Estimates for ideal, clean interfaces

BaNbO3(111) deposited on SrMg(111) | estimated r²SCAN+rVV10 | work of separation (WoS) 2.06 J/m^2
iron(110) deposited on pentamolybdenum trisilicide (110) | estimated r²SCAN+rVV10 | work of separation (WoS) 4.58 J/m^2
molybdenum phosphide (10-10) deposited on HoRh(110) | estimated r²SCAN+rVV10 | work of separation (WoS) 3.39 J/m^2
vanadium dihydride (110) deposited on AuSn(10-11) | estimated r²SCAN+rVV10 | work of separation (WoS) 1.77 J/m^2
indium fluoride (01-12) deposited on tin selenide (100) (Pnma) | estimated r²SCAN+rVV10 | work of separation (WoS) 0.26 J/m^2
diyttrium carbide (10-14) deposited on trinickel diselenide (10-11) | estimated r²SCAN+rVV10 | work of separation (WoS) 2.22 J/m^2
R-3m RbTmS2(10-14) on P3121 Te(10-10) | estimated r²SCAN+rVV10 | work of separation (WoS) 0.39 J/m^2
neodymium hexaboride (111) deposited on gold(100) | estimated r²SCAN+rVV10 | work of separation (WoS) 1.93 J/m^2
VIr3(110) deposited on magnesium silicon nitride (010) | estimated r²SCAN+rVV10 (remark: this method failed a lab check: work of separation) | work of separation (WoS) 2.57 J/m^2
Pbcn FeAl3Si2(100) on Pm-3m MgPd(100) | estimated r²SCAN+rVV10 | work of separation (WoS) 3.57 J/m^2
platinum silicide (011) deposited on tantalum diantimonide (20-1) | estimated r²SCAN+rVV10 | work of separation (WoS) 1.56 J/m^2
cubic zinc sulfide (110) deposited on platinum dioxide (100) | estimated r²SCAN+rVV10 | work of separation (WoS) 1.24 J/m^2